Estimates for ideal, clean interfaces

ML-estimated r2SCAN+rVV10 run on tetragonal TiSb2 (101) on a cubic CdF2 (111) substrate (remark: this method failed a lab check: work of separation) finished: work of separation = 1.09 J/m2
ML-estimated r2SCAN+rVV10 run on trigonal MgBe2N2 (0001) on a rhombohedral InSe (0001) substrate finished: work of separation = 0.28 J/m2
ML-estimated r2SCAN+rVV10 run on F-43m CdTe(111)A on R-3c Al2O3(0001) finished: work of separation = 0.68 J/m2
ML-estimated r2SCAN+rVV10 run on TiSi2 (021) (Cmcm) on a cubic Cu3TaS4 (110) substrate (remark: this method failed a lab check: work of separation) finished: work of separation = 1.23 J/m2